Estimates for ideal, clean interfaces

Q: What does surrogate r²SCAN+rVV10 give for Im-3m Nb(110) on P-6m2 MoC(10-11)?
A: The work of separation (WoS) is 4.8 J m-2.

Q: What does surrogate r²SCAN+rVV10 give for P-3m1 Ti2O(10-10) on Pm-3m LaMg(111)?
A: The work of separation (WoS) is 2.8 J m-2.

Q: What does surrogate r²SCAN+rVV10 give for FeSe2(010) on PbTe(100)?
A: The work of separation (WoS) is 0.5 J m-2.

Task: estimate the surrogate r²SCAN+rVV10 result for SrGd2O4(001) on CaO(100).
Answer: work of separation (WoS) 1 J m-2